Machine-learning estimates:

I4mm BaSrTi2O6(110) [perovskite (100)] on P63/mmc BaAgSb(10-12)
functional: ML-r2SCAN+rVV10 with HSE06 band edges
band offset VBM(BaSrTi2O6) − VBM(BaAgSb): -3.59 eV